Estimated by a model fitted to DFT

When a TiN (100)/KLaS2 (10-14) junction is calculated with surrogate r2SCAN+rVV10 (remark: this method failed a lab check: work of separation), the work of separation is 0.6 J/m^2.
When a Nb3Sn (100)/Dy (0001) junction is calculated with surrogate r2SCAN+rVV10, the work of separation is 2.96 J/m^2.
When a CoSi2 (110)/CaSnF6 (01-12) junction is calculated with surrogate r2SCAN+rVV10 (remark: this method failed a lab check: work of separation), the work of separation is 0.73 J/m^2.
We ran surrogate r2SCAN+rVV10 on Pm-3m CoGa(110) on Pnma CaSnO3(001) (remark: this method failed a lab check: work of separation) and found that its work of separation is 1.57 J/m^2.
We ran surrogate r2SCAN+rVV10 on a TaB (111)/AcH2 (111) junction and found that its work of separation is 2.27 J/m^2.
We ran surrogate r2SCAN+rVV10 on P-6m2 TaN(10-11) on R-3 CaSnO3(10-14) (remark: this method failed a lab check: work of separation) and found that its work of separation is 3.15 J/m^2.
When a V2AlC (0001)/KAgO (101) junction is calculated with surrogate r2SCAN+rVV10 (remark: this method failed a lab check: work of separation), the work of separation is 2.56 J/m^2.
We ran surrogate r2SCAN+rVV10 on a SrHg (100)/InGaAs2 (100) [zincblende (110)] junction (remark: this method failed a lab check: work of separation) and found that its work of separation is 1.52 J/m^2.
When an ε-GaSe (0001)/ilmenite-type CaSnO3 (0001) junction is calculated with surrogate r2SCAN+rVV10, the work of separation is 0.35 J/m^2.
When I4/mmm Y2BiO2(001) on P-6m2 TaN(10-10) is calculated with surrogate r2SCAN+rVV10, the work of separation is 2.76 J/m^2.
When C2/c BiVO4(010) on P4/nmm WO3(001) is calculated with surrogate r2SCAN+rVV10, the work of separation is 0.49 J/m^2.
When a Nb5Ge3 (110)/AlInAs2 (112) [zincblende (110)] junction is calculated with surrogate r2SCAN+rVV10 (remark: this method failed a lab check: work of separation), the work of separation is 2.17 J/m^2.
We ran surrogate r2SCAN+rVV10 on a WB2 (0001)/Ti3InN (111) junction and found that its work of separation is 5.64 J/m^2.
When a PbTi3O7 (100)/SrO (100) junction is calculated with surrogate r2SCAN+rVV10, the work of separation is 1.18 J/m^2.
We ran surrogate r2SCAN+rVV10 on a hexagonal C (0001)/RbO (011) junction (remark: this method failed a lab check: work of separation) and found that its work of separation is 0.27 J/m^2.
When Im-3m Li(100) on Fm-3m Ca(100) is calculated with surrogate r2SCAN+rVV10, the work of separation is 0.87 J/m^2.
When P6/mmm ZrB2(0001) on I41/amd MoB(001) is calculated with surrogate r2SCAN+rVV10, the work of separation is 5.15 J/m^2.
We ran surrogate r2SCAN+rVV10 on an AlP (100)/Ga2AsP (100) [zincblende (110)] junction and found that its work of separation is 1.35 J/m^2.
We ran surrogate r2SCAN+rVV10 on a Nb2AlC (0001)/TaAs2 (10-1) junction and found that its work of separation is 3.28 J/m^2.
We ran surrogate r2SCAN+rVV10 on a TaP (001)/SrCN2 (01-12) junction (remark: this method failed a lab check: work of separation) and found that its work of separation is 1.58 J/m^2.
We ran surrogate r2SCAN+rVV10 on a PrMg (100)/VN (100) junction and found that its work of separation is 2.23 J/m^2.
When Pnma NiGe(001) on Pm-3m VIr3(100) is calculated with surrogate r2SCAN+rVV10, the work of separation is 4.08 J/m^2.
We ran surrogate r2SCAN+rVV10 on a NbAs (001)/AlInN2 (010) [wurtzite (10-10)] junction (remark: this method failed a lab check: work of separation) and found that its work of separation is 3.4 J/m^2.
When a ZrSe2 (0001)/BP (111)B junction is calculated with surrogate r2SCAN+rVV10, the work of separation is 0.45 J/m^2.